Source of all values: a machine-learned model estimating the named method's output, not calculations or measurements. Some random noise has been added.

This section concerns a single Mg atom replacing Si placed at the YSb-on-Si(001) interface (remark: an idealized interface), whose interface segregation energy (lowest-energy interface site minus semiconductor bulk site) in ML-predicted r2SCAN is -2.47 eV.
The predicted segregation energy (dopant energy at the best interface site minus that inside the semiconductor) for the Hf_i defect at the boundary between Ge(001) and a film of amorphous Lu2O3 (remark: an idealized interface; a learned potential made the glass), using ML-predicted r2SCAN, is -5.9 eV.
The ML-predicted r2SCAN value of the interface segregation energy (referenced to the dopant inside the semiconductor, negative if the best interface site attracts it) for a single B atom replacing Si at the buried interface of Hf2Au (relaxed from COD 1510176)-covered SiGe(110) (remark: an idealized interface) is -1.40 eV.
With ML-predicted HSE06, the pair stabilization energy (energy saved by combining two neutral defects into a neutral complex) for the S-on-N substitution with one S atom in place of a host N atom as its nearest neighbour in AlN (P63mc) is 0.4 eV.
The value we adopt for the ML-predicted HSE06 neutral-pair binding energy (positive when the pair is more stable than its separate neutral parts) of an interstitial N atom with Au at an interstitial site as its nearest neighbour in Si2N2O (Cmc21) is 1.3 eV.
In the ML-predicted HSE06 description of Re substituting for Ge immediately neighbouring one Au atom in place of a host Ge atom in germanium, the pair binding energy (neutral charge states, negative if unbound) is 0.11 eV.
In the ML-predicted r2SCAN description of a single H interstitial at the buried interface of amorphous La2O3-covered Si(001) (remark: an idealized interface; a learned potential made the glass), the bulk-to-interface transfer energy (dopant energy at the best interface site minus that in the semiconductor) is -0.33 eV.
When one Hf atom in an interstitial position at the interface between Zr3Si2 and Ge(111) (remark: an idealized interface) is treated with ML-predicted r2SCAN, the segregation energy is about -3.01 eV.
Question: For one Mo atom in an interstitial position at the boundary between Si(110) and a film of Pt3In (remark: an idealized interface), what is the bulk-to-interface transfer energy (dopant energy at the best interface site minus that in the semiconductor) in ML-predicted r2SCAN? Answer: -1.82 eV.
In the case of an interstitial N atom at the plane of contact between Pt2Ga3 and Si(111) (remark: an idealized interface), the segregation energy (negative when the best interface site is more stable than a site inside the semiconductor) from ML-predicted r2SCAN is -1.44 eV.
